Estimated by a model fitted to DFT

Crystal; Functional; Remark; Work of separation [J/m²]
bcc Nb (110) covered by monoclinic Nb6C5 (021); ML-estimated r2SCAN+rVV10; -; 4.2
γ-Bi2MoO6 (100) covered by cubic GaAs (100); ML-estimated r2SCAN+rVV10; -; 0.9
tetragonal NiF2 (101) covered by orthorhombic SiS2 (100); ML-estimated r2SCAN+rVV10; -; 0.3
Pm-3m HoHg(110) on F-43m TaRuSb(110); ML-estimated r2SCAN+rVV10; this method failed a lab check: work of separation; 2.8
orthorhombic ScAlN2 (100) [wurtzite (11-20)] covered by L12 CuAu3 (111); ML-estimated r2SCAN+rVV10; this method failed a lab check: work of separation; 1.7
I4/mmm NbPd3(001) on Fd-3m MgAl2O4(100); ML-estimated r2SCAN+rVV10; this method failed a lab check: work of separation; 3.2
P-AuBr (001) covered by tetragonal TaTe4 (100); ML-estimated r2SCAN+rVV10; this method failed a lab check: work of separation; 0.2
cubic CdTe (100) covered by monoclinic TaAs2 (20-1); ML-estimated r2SCAN+rVV10; this method failed a lab check: work of separation; 0.5